# ML estimates for real and hypothetical materials (not simulated directly)

Compound & Space group & Functional & Bulk modulus B [GPa] \\
\hline
Al-V-Ga-Tc compound Al8V4Ga3Tc & Cm & ML-r2SCAN meta-GGA & 126 \\
Mn2Ta9S6 & P-62m & ML-r2SCAN meta-GGA & 127 \\